formula & space group & case & functional & remark & result \\
\hline
Zn$_2$BaSi$_2$O$_7$ & Cmcm, no. 63 & Fe atom occupying a Zn lattice site (Fe$_{Zn}$), under the most favorable growth conditions for the defect & ML-r2SCAN with HSE06 band edges & further charges may be stable & formation energy ΔE$_f$ with the Fermi level at the center of the bandgap 0.02 eV \\
Cu2ZnSiSe2S2 & C2 & Ag on Cu's site & an ML model of the study of a defect (r2SCAN, against HSE06's band edges) & further charges may be stable & mid-gap defect formation energy in the most favourable chemical-potential limit 0.29 eV \\
Na4GeO4 & P-1 & Sb on Ge's site, in the growth that favours it most & ML-r2SCAN with HSE06 band edges & further charges may be stable & formation energy ΔE$_f$ with the Fermi level at the center of the bandgap 0.19 eV \\
NaK2Sb & Fm-3m & Na vacancy, in the growth that favours it most & ML-r2SCAN+rVV10 with HSE06 band edges & further charges may be stable & formation energy ΔE$_f$ with the Fermi level at the center of the bandgap -0.13 eV \\
Cs$_4$K$_3$RaAs$_3$ (cesium potassium radium arsenide) & Cm, no. 8 & As vacancy defect (Vac$_{As}$), under the most favorable growth conditions for the defect & ML-r2SCAN+rVV10 with HSE06 band edges & further charges may be stable & formation energy ΔE$_f$ with the Fermi level at the center of the bandgap 0.32 eV \\
Sr$_4$CrNbO$_8$ (strontium chromium niobium oxide) & Cmmm, no. 65 & S in an interstitial position (S$_{i}$), under the most favorable growth conditions for the defect & ML-r2SCAN with HSE06 band edges & further charges may be stable & formation energy ΔE$_f$ with the Fermi level at the center of the bandgap 3.90 eV \\
ordered Ga$_{0.125}$Al$_{0.875}$N & Cm, no. 8 & Cd atom occupying a Ga lattice site (Cd$_{Ga}$) & an ML model of the study of a defect (r2SCAN, against HSE06's band edges, with one trapped carrier's self-interaction removed) & further charges may be stable & mid-gap defect formation energy in the most favourable chemical-potential limit 2.89 eV \\
Ga$_2$O$_3$ (gallium oxide) & R$\bar{3}$c, no. 167 & Ga vacancy defect (Vac$_{Ga}$), under the most favorable growth conditions for the defect & ML-r2SCAN with HSE06 band edges & further charges may be stable & formation energy ΔE$_f$ with the Fermi level at the center of the bandgap 4.68 eV \\